A fitted model's guesses for known or invented materials (not first-principles results).

orthorhombic Ca4ScThN2 in Amm2 / ML-r2SCAN meta-GGA / Drude plasma energy ħΩ_p: 2.3 eV
orthorhombic ScMg2In4 in Cmmm / ML-r2SCAN meta-GGA / Drude plasma energy ħΩ_p: 5.1 eV
Pa in I4/mmm / ML-r2SCAN meta-GGA / Drude plasma energy ħΩ_p: 7.7 eV
Ir2Au5Ga in Immm / ML-r2SCAN meta-GGA / Drude plasma energy ħΩ_p: 4.8 eV